## hexagonal Pr(0001) deposited on cubic CdTe(110)
ML-r2SCAN+rVV10 with HSE06 band edges results
remark: this method failed a lab check; 4f levels left out
n-type SBH: 0.0 eV

## interface of β-Al₀.₅In₀.₅GaO₃ with β-(Al₀.₇₅In₀.₂₅)₂O₃ (substrate: β-Ga₂O₃(2̄01))
an ML model of a dielectric-dependent hybrid + spin-orbit coupling results
remark: this method failed a lab check
ΔE_c (β-Al₁.₅In₀.₅O₃ relative to β-Al₀.₅In₀.₅GaO₃): 0.9 eV

## rhombohedral SrCN₂ (strontium cyanamide) in R3̄m, S incorporated on the N sublattice
ML-HSE06 results
remark: further charges may be stable
(0/1-) level relative to the valence band maximum: 2.9 eV

## Mg2HfPt in F-43m, neutral Hf vacancy, Hf-rich
ML-r²SCAN results
formation energy E_f: 1.2 eV

## Ta6Sb4O25 in R3c, (11-20) surface
ML-RPBE results
*CO adsorption energy ΔE from RPBE: -0.9 eV

## Al₂O₃-SiO₂-TiO₂ glass (27.7 mol% TiO₂ and 26.3 mol% SiO₂, balance Al₂O₃)
ML-r2SCAN+rVV10 results
remark: a learned potential made the glass
elastic modulus (E): 130 GPa

## R-3 CaSnO3(0001) on R-3m LiCoO2(0001)
ML-r2SCAN+rVV10 results
remark: this method failed a lab check
ideal work of separation: 2.1 J m-2

## trigonal Nb₄VC₃As₂ in P3̄m1, (112̄1) face
ML-PBEsol results
E_surf: 1.8 J m-2

## ScGa(BO3)2 in R-3
ML-HSE06 results
electronic dielectric constant: 3.4

## Te₃₂Ag₃₀Ge₂₈Sb₁₀ glass
ML-r2SCAN with HSE06's shift results
remark: a learned potential made the glass; this method failed a lab check
predicted Tauc bandgap E_g: 0.3 eV

## tetragonal ordered Ba₄.₅Ca₀.₅Zr in P4/mmm
ML-r²SCAN results
unscreened plasma frequency: 1.4 eV

## triclinic lithium vanadium nickel oxide LiV₂Ni₄O₉ in P1̄, O self-interstitial, in the growth environment that most promotes this defect
ML-r2SCAN with HSE06 band edges results
remark: further charges may be stable
formation energy with the Fermi level at midgap: 2.6 eV